# ML estimates for real and hypothetical materials (not calculations)

With ML-r2SCAN, we obtain for the (001) surface of La3YSi2As6Pd16 [Imm2] a tensile surface stress averaged over directions of 0.99 N/m.
With ML-r2SCAN, we obtain for a (100)-oriented surface of Be₂OS [#59] a tensile surface stress averaged over directions of 0.11 N/m.
With ML-r2SCAN+rVV10, we obtain for a (110)-oriented surface of GaSb [#216] a tensile surface stress averaged over directions of 0.49 N/m.
Calculations on a (001)-oriented surface of Bi₃ZrF₆ [#11] with ML-r2SCAN yield a tensile surface stress averaged over directions of 0.06 N/m.
Calculations on the (101) surface of BeSiSb2 [I-42d] with ML-r2SCAN yield a tensile surface stress averaged over directions of 2.43 N/m.
Calculations on a (11-2)-oriented surface of KAlBi [#14] with ML-r2SCAN yield a tensile surface stress averaged over directions of 0.20 N/m.
Calculations on a (010)-oriented surface of HfCu [#63] with ML-r2SCAN yield a tensile surface stress averaged over directions of 1.54 N/m.
Calculations on a (100)-oriented surface of AsSi [#225] with ML-r2SCAN+rVV10 yield a tensile surface stress averaged over directions of 1.13 N/m.
Calculations on a (010)-oriented surface of PdAu₄Mg₂ [#65] with ML-r2SCAN yield a tensile surface stress averaged over directions of 1.28 N/m.
With ML-r2SCAN+U, we obtain for a (100)-oriented surface of Rb₂InVCl₆ [#12] a tensile surface stress averaged over directions of 0.18 N/m.
With ML-r2SCAN, we obtain for a (110)-oriented surface of Mg₂NiGa [#216] a tensile surface stress averaged over directions of 1.65 N/m.
Calculations on the (001) surface of YScBiO [P4/nmm] with ML-r2SCAN yield a tensile surface stress averaged over directions of 0.42 N/m.
Calculations on a (101)-oriented surface of Pb₂CoNiO₆ [#87] with ML-r2SCAN yield a tensile surface stress averaged over directions of -0.76 N/m.
Calculations on a (10-1)-oriented surface of Sr₂FeWO₆ [#14] with ML-r2SCAN+U yield a tensile surface stress averaged over directions of 0.39 N/m.
Calculations on a (110)-oriented surface of HfIrCu [#216] with ML-r2SCAN yield a tensile surface stress averaged over directions of 2.44 N/m.
Calculations on a (20-21)-oriented surface of CaCuGe [#194] with ML-r2SCAN yield a tensile surface stress averaged over directions of 0.18 N/m.
Calculations on a (10-10)-oriented surface of Y₂Al₅ [#194] with ML-r2SCAN yield a tensile surface stress averaged over directions of 1.32 N/m.
Calculations on a (011)-oriented surface of FrNa₂BO₃ [#59] with ML-r2SCAN yield a tensile surface stress averaged over directions of 0.23 N/m.
With ML-r2SCAN, we obtain for a (001)-oriented surface of Sr₃U₂O₇ [#139] a tensile surface stress averaged over directions of 0.97 N/m.
Calculations on a (010)-oriented surface of Si(SeO₃)₂ [#14] with ML-r2SCAN yield a tensile surface stress averaged over directions of 0.28 N/m.
Calculations on a (111)-oriented surface of Sc₂Ru [#227] with ML-r2SCAN yield a tensile surface stress averaged over directions of 1.68 N/m.
With ML-r2SCAN, we obtain for the (60-1) surface of Ga2Nb7O6 [C2/m] a tensile surface stress averaged over directions of 1.65 N/m.
With ML-r2SCAN+rVV10, we obtain for a (0001)-oriented surface of Zr₅Sb₃ [#193] a tensile surface stress averaged over directions of 1.57 N/m.
With ML-r2SCAN, we obtain for the (01-11) surface of Ti3C [P-3m1] a tensile surface stress averaged over directions of 1.48 N/m.
With ML-r2SCAN, we obtain for a (100)-oriented surface of Sm₃NbO₄S₃ [#33] a tensile surface stress averaged over directions of 0.36 N/m.
Calculations on a (010)-oriented surface of Na₂CuFeF₇ [#15] with ML-r2SCAN yield a tensile surface stress averaged over directions of 0.37 N/m.
With ML-r2SCAN+U, we obtain for a (110)-oriented surface of HgLa₄NiS₈ [#65] a tensile surface stress averaged over directions of 0.21 N/m.
With ML-r2SCAN, we obtain for a (001)-oriented surface of ThAuIn [#4] a tensile surface stress averaged over directions of 1.18 N/m.
With ML-r2SCAN+U, we obtain for a (021)-oriented surface of MnTeS₃O [#13] a tensile surface stress averaged over directions of 0.13 N/m.
Calculations on the (100) surface of InCoO3 [Pnma] with ML-r2SCAN yield a tensile surface stress averaged over directions of 0.93 N/m.
With ML-r2SCAN, we obtain for a (10-2)-oriented surface of Rb₂La₈InCuO₁₆ [#4] a tensile surface stress averaged over directions of 0.55 N/m.
Calculations on a (100)-oriented surface of Sr₂OS [#129] with ML-r2SCAN+rVV10 yield a tensile surface stress averaged over directions of 0.70 N/m.